Estimated by a model fitted to DFT

polar orthorhombic HfO2, mobile interstitial I, q = +1; ML-estimated HSE06; migration enthalpy 1.21 eV
hexagonal GaN, Na on Ga's site next to interstitial Ga; ML-estimated HSE06; binding energy (positive if they attract) (Na_Ga(-1) + Ga_i(+3) → Na_Ga–Ga_i(+2)) 3.86 eV
rutile TiO2 (P42/mnm), complex of Zn substituting for Ti and the Te-on-O substitution at nearest-neighbour separation; ML-HSE06; binding energy of the complex formed via Te_O(0) + Zn_Ti(-2) → Te_O–Zn_Ti(-2) 0.45 eV
ZrSiO4 (I41/amd), nearest-neighbor pair of Ta at a Si site and an Ag_Si substitution; estimated HSE06; complex binding energy with E_F at mid-gap 1.03 eV
2H-WSe2, substitutional Ta on the W sublattice beside Ca in place of one W atom; ML-predicted HSE06; pair binding energy at total charge -2 -0.23 eV
Au, Cr_Au–V_Au pair, fcc; ML-estimated r2SCAN; migration barrier 0.71 eV
silicon, Au on Si's site next to Pt on Si's site; ML-predicted HSE06; binding energy, neutral complex from neutral partners 1.48 eV
wurtzite ZnO (P63mc), Na on Zn's site next to P on Zn's site; ML-HSE06; fixed-charge binding energy (q = 0) 0.81 eV